These calculated values have been blurred a little, so none is exact

approximate HSE06 gives substitutional strontium on the hafnium sublattice paired with substitutional yttrium on the hafnium sublattice in monoclinic HfO2 (remark: the host may rearrange around Sr_Hf–Y_Hf(-1); the host may rearrange around Sr_Hf(0)) a complex binding energy, Sr_Hf(0) + Y_Hf(-1) → Sr_Hf–Y_Hf(-1) of -0.17 eV.
approximate HSE06 predicts that C substituting for Si as a nearest neighbour of the F_C substitutional defect in 4H-SiC has a thermodynamic charge transition level (+3/+2) from the valence band of 0.97 eV.
approximate HSE06 predicts that N at an O site beside N at an O site in α-Al2O3 (R-3c) (remark: the host may rearrange around N_O–N_O(+3)) has a stabilization energy of the pair in N_O(+1) + N_O(+2) → N_O–N_O(+3) of 2.2 eV.
approximate HSE06 gives a complex of Ca substituting for Al and a Ca atom occupying an Al site in w-AlN a thermodynamic charge transition level (+1/0) from the valence band of 0.17 eV.